Rough figures, taken from calculations and perturbed at random.

Method: approximate r²SCAN+rVV10; property: work of separation W_sep; structure: P63/mmc C(0001) on P4/nmm Ba2OTe(001) (remark: this method failed a lab check: work of separation); value: 0.0 J/m².
Approximate PBE0 transition level ε(0/−2) measured from the VBM for Ga on Mg's site next to N on O's site in MgO (Fm-3m): 6.82 eV.
Property: conduction band offset Ec(Al0.8125Ga0.1875As0.8125Sb0.1875) − Ec(In0.3125Ga0.6875As); system: In0.3125Ga0.6875As/Al0.8125Ga0.1875As0.8125Sb0.1875 on InP(001); approximate HSE06 + spin-orbit coupling value: 0.97 eV.
[approximate DFT (r2SCAN)] The impurity energy at the interface relative to the Ge interior for Si in place of Ge at the interface of GaAs on Ge(110) (0.73×10¹⁴ per cm²) is -0.05 eV.
What does approximate DFT (r2SCAN) give for the segregation energy from bulk GaAs of N_As or N_P at the In0.5Ga0.5P/GaAs(001) interface (0.78 × 10¹⁴ atoms per square centimeter)? -0.20 eV.
Turning to B_Al or B_Ga at the Al0.25Ga0.75N/GaN(0001) interface (0.71 × 10¹⁴ atoms per square centimeter), the approximate DFT (r2SCAN) segregation energy from bulk GaN amounts to 0.04 eV.
Within approximate hybrid DFT (HSE06), the binding energy for neutral defects (positive = bound) for Cl on the O site next to an O-site vacancy (Cl_O–V_O) in α-aluminum(III) oxide comes to 1.9 eV.
Based on approximate DFT (r2SCAN), the unrelaxed work of separation for a-SiO2 covered by AlNi (remark: a learned potential made the glass) is estimated at 1.1 J/m².
Within approximate hybrid DFT (HSE06), the binding energy for EF at the VBM (positive = bound) for substitutional In next to substitutional Sb (In_Ge–Sb_Ge) in Ge (germanium) comes to 1.03 eV.
For S on the O site next to Si on the Ga site (S_O–Si_Ga) in β-gallium sesquioxide (C2/m, no. 12), the binding energy for S_O[+2] + Si_Ga[+1] -> (S_O–Si_Ga)[+3] (positive = bound) expected from approximate PBE0 is about -1.4 eV.
In this work, the valence band offset Ev(HfSe2) − Ev(Mo0.75W0.25Se2) for a Mo0.75W0.25Se2/HfSe2 van der Waals heterostructure (remark: this method failed a lab check: barrier for holes) at the approximate r²SCAN+rVV10 with HSE06 band edges level is -0.3 eV.
Going by approximate hybrid DFT (HSE06), the binding energy for neutral defects (positive = bound) for In on the Zn site next to Mg on the Zn site (In_Zn–Mg_Zn) in ZnO (zinc monoxide) should be about 0.07 eV.
Property: upper limit of the migration energy for three-dimensional diffusion; system: Fe migration by the interstitial mechanism in Al2O3 (R-3c, corundum, charge +3, unpaired electrons: 1) (remark: 1 of the search's elastic bands or relaxations gave no result, which could hide a lower path; If the spin changes on the way, to 3 unpaired electrons, the barrier in r2SCAN in the smaller cell could be as low as 3.35 eV; If the spin changes on the way, to 5 unpaired electrons, the barrier in r2SCAN could be as low as 2.87 eV; In HSE06 the form with 5 unpaired electrons is 0.38 eV lower, and its own barrier is 2.80 eV); approximate DFT (r2SCAN) value: about 3.91 eV.
For Cl on the S site next to P on the S site (Cl_S–P_S) in 2H-moly disulfide (P6_3/mmc, no. 194), the approximate hybrid DFT (HSE06) binding energy for neutral defects (positive = bound) is about 1.7 eV.
The entry for bismuth occupying germanium or silicon sites at the interface of silicon grown on (001)-oriented Si0.75Ge0.25 (1.66 × 10¹⁴ atoms per square centimeter) (remark: the alloy is an ordered stand-in) records the approximate hybrid DFT (HSE06) energy of transfer from bulk Si0.75Ge0.25 to bulk silicon as 0.09 eV.
The dopant energy difference (Si0.75Ge0.25 interior minus Si interior) obtained with approximate hybrid DFT (HSE06) for Tl incorporated on Ge or Si sites at the boundary between the Si0.75Ge0.25 layer and the underlying Si(110) (1.19 × 10¹⁴ atoms per square centimeter) (remark: the alloy is an ordered stand-in) is -0.1 eV.
The approximate hybrid DFT (HSE06) data give the metastable transition level ε(+2/+1) measured from the VBM for C on O's site next to Sr on Hf's site in HfO2 (Pca21) as 3.01 eV.
We consider Ta migration by the interstitial mechanism in Ga2O3 (C2/m, β-phase, charge +3) (remark: In r2SCAN a form with the displaced host atom further from the guest, or the host further rearranged, lies up to 0.5 eV below the lowest compact form), for which the approximate DFT (r2SCAN) two-dimensional migration barrier ΔEm in the (1 0 0) plane (upper limit) is about 2.10 eV.
